monoclinic Hf₃Y₈Si₃BSe₈ in #12 was studied in ML-r2SCAN+rVV10, where its ε2^inter(3 eV) equals 7.6. rhombohedral Pt-Sc compound Pt₅Sc₃ in #166 was studied in ML-r2SCAN, where its ε2^inter(3 eV) equals 13.